Surrogate-model predictions

- Si2N2O (Cmc21), P on the Si sublattice next to S occupying one O site: ML-HSE06 binding energy (positive if they attract) (P_Si(+1) + S_O(0) → P_Si–S_O(+1)) 0.5 eV
- wurtzite ZnO (P63mc), P replacing an O atom paired with Sn on the Zn site: ML-estimated HSE06 charge-conserving binding energy for P_O(-1) + Sn_Zn(+2) → P_O–Sn_Zn(+1) 1.64 eV
- low quartz (SiO2), Na_i interstitial beside Sr replacing a Si atom: surrogate HSE06 energy gain upon Sr_Si(0) + Na_i(+1) → Sr_Si–Na_i(+1) 1.18 eV
- β-Si3N4, Si replacing a N atom paired with a Na_i interstitial: ML-HSE06 binding energy of the pair in charge state -2 0.62 eV